Estimates, from a fitted model

# ML-estimated formation enthalpy [eV/atom]; ML-estimated Debye temperature [K]; ML-estimated polycrystalline bulk modulus [GPa]; ML-estimated thermal conductivity k [W/(m K)]; ML-estimated melting point [kelvins]
HfC0.9231N0.0589, -1.13, 560, 248, 32.8, 3970
Ag₂Mo₃S₁₀ (silver molybdenum sulfide), -0.48, 220, 42.9, 1.93, 1038
VCo₆ intermetallic, -0.06, 510, 194, 34.8, 1532
NbCo2Si (Fm-3m), -0.50, 420, 223, 19.4, 1863
NbF4, -3.06, 340, 33.4, 5.0, 790
Pt2VC, -0.32, 290, 258, 11.4, 1727
Li4ErZrCl11, -2.21, 240, 21.5, 0.75, 792
CsBeH3 (P21/c), -0.28, 240, 14.4, 2.78, 737
BiCl₆K₃, -1.73, 170, 15.3, 0.59, 763
CeFeO₃ (cerium iron oxide), -2.88, 450, 166, 5.6, 2103
AlBr₆Pr, -1.85, 150, 18.0, 0.52, 659
HfNb₂ intermetallic, -0.05, 190, 140, 17.2, 2130
CsDy2Cl7, -2.58, 170, 21.3, 0.71, 989
monoclinic AlSiNiO₄F (C2/c), -2.87, 720, 154, 6.2, 1824
Dy2Sb, -1.00, 230, 69, 7.5, 2199
Ho₂Si₂S₇, -1.53, 290, 53, 1.61, 1466